# A fitted model's guesses for possibly hypothetical materials

compound & space group & functional & B$_0$ [GPa] \\
\hline
CoV$_4$Pr$_3$Ba$_2$O$_{18}$ & No. 1 & ML-r²SCAN & 88 \\